Rough figures, taken from calculations and perturbed at random

When In on Hf's site next to Si on Hf's site in monoclinic HfO2 (space group P21/c) is calculated with approximate HSE, the binding energy (In_{Hf}^- + Si_{Hf}^+ ⇌ (In_{Hf}-Si_{Hf})^0, energy released on pairing) is 0.4 eV.
When a defect pair of N substituting for O and Zr substituting for Al in alpha-aluminum oxide (space group R-3c, rhombohedral) is calculated with approximate HSE (remark: N_O–Zr_Al(+4) may not be converged; the host may rearrange around N_O–Zr_Al(+4)), the (4+/2+) transition level above the valence band is 0.67 eV.